Machine-learning estimates:

crystal & symmetry & functional & remark & result \\
\hline
Sc3Ru2PtGa3 & P-62m & ML-DFT (r2SCAN) & - & incompressibility 136 GPa \\
junction between In$_{x}$Ga$_{1-x}$As (x = 0.5) and Al$_{0.625}$Ga$_{0.375}$As$_{0.8125}$Sb$_{0.1875}$, strained to GaAs (001) & - & ML-HSE06 with spin–orbit coupling & this method failed a lab check & hole barrier from the first layer into the second layer 0.2 eV \\
FeTiNbO6 & P-31c & ML-r²SCAN+U & - & effective mass of electrons 6 m₀ \\
glassy lutetia & - & ML-r²SCAN+rVV10 & a learned potential made the glass & elastic modulus 120 GPa \\